Machine-learning estimates, not calculations

{"compound": "β-Si3N4", "space_group": "P63/m, hexagonal", "system": "Zr_Si-C_Si associate", "method": "ML-estimated DFT-HSE06", "remark": "shallow levels aren't counted", "(3-/4-) transition level below the conduction band [eV]": 0.49}
{"compound": "θ-Al2O3", "space_group": "C2/m", "system": "Si on O's site next to Zr on Al's site", "method": "surrogate DFT-HSE06", "binding energy Eb (> 0 is attractive) for (Si_O-Zr_Al)^{1+} formed from Si_O^{0} + Zr_Al^{1+} [eV]": 0.43}
{"compound": "HfSiO4", "space_group": "I41/amd, tetragonal", "system": "V_Hf-V_Hf associate", "method": "ML-DFT-HSE06", "remark": "shallow levels aren't counted", "(4-/8-) transition level above the valence band [eV]": 2.96}
{"compound": "HfO2", "space_group": "P21/c, monoclinic", "system": "interstitial N diffusion, monoclinic, 1- charge state", "method": "surrogate DFT-r2SCAN", "migration barrier [eV]": 1.97}